Q: What does ML-r²SCAN+rVV10 give for GaAs3SeF10 (P-1)?
A: The electron effective mass is 2.06 electron masses.

Q: What does ML-r2SCAN meta-GGA give for the interchange of one N atom and one P atom in wurtzite-derived Zn2PN3 (charge: 0)?
A: The energy to exchange two nearby atoms is 8.70 eV.